# Approximate values from a learned model for known or invented materials (not calculations)

MoP₂O₇ in P-1 by ML-r2SCAN meta-GGA -> compression modulus 55 GPa
WB metallic glass (atomic ratio W:B = 78:22) by ML-r2SCAN meta-GGA (remark: a learned potential made the glass; the modulus is about 15% above a fully relaxed glass's) -> elastic modulus (E) 263 GPa
a-SiO₂ with a Pb₃Co overlayer by ML-r2SCAN meta-GGA (remark: a learned potential made the glass) -> W_sep (unrelaxed) 0.04 J/m^2
ordered YZr₀.₅Ti₀.₅ScN₃ in P4/mmm by ML-r2SCAN meta-GGA -> estimated energy band gap 0.00 eV
sodium hexatitanate in C2/m, antisite titanium on the sodium sublattice, in the growth that favours it most by ML-r2SCAN with HSE06 band edges (remark: further charges may be stable) -> formation energy (E_F = E_g/2) -1.79 eV
ZnCl2S4 in R3m by ML-r2SCAN and r2SCAN+rVV10 -> high-frequency dielectric constant 4.12
InAg₄Sr₂Si₃ in P-4m2 by ML-r2SCAN meta-GGA -> modulus of elasticity in shear 31.3 GPa
a-Si–Zr–O–N (32.5 at.% Si, 4.4 at.% Zr, 41.6 at.% O and 21.5 at.% N) by ML-r2SCAN+rVV10 (remark: a learned potential made the glass) -> per-atom formation energy -2.29 eV atom⁻¹